compound, space group, method, remark, estimated VBM–CBM gap [eV]
Al4Se3Bi, P2/m, ML-HSE06+D3, -, 0.1
B18H16S2, P21/c, ML-HSE, -, 5.0
SrNa2HfO4, C2/c, ML-HSE, -, 5.4
yttrium indium oxide, Ibca, ML-HSE, -, 3.7
BeSiB2P4, I-42m, ML-HSE, -, 1.5
Sr2AuP, R3m, ML-HSE, -, 1.1
RbInSe2, C2/c, ML-DD-RSH-CAM with spin-orbit coupling, -, 3.4
Y2Al5Ga10Bi3Se15, P2/m, ML-G0W0 with spin-orbit coupling, -, 1.3
Tb4Te18As9P3S6, Cmmm, ML-HSE, 4f levels left out, 0.4
In3Cu3B4Te3S9, R-3m, ML-HSE, -, 1.5
Cd4TeSeS2, I-42m, ML-GW (G0W0 from HSE06), -, 2.1
KBaMn2P4, P-1, ML-HSE, -, 0.0
BiRh(SeO3)3, P212121, ML-HSE, -, 3.5
Zn4SSe3, P-43m, ML-GW (G0W0 from r2SCAN), -, 2.9
Na2Sr3Cl8, C2/m, ML-HSE, -, 6.6
Cu2Sn3, P-4c2, ML-GW (G0W0 from r2SCAN), -, 0.4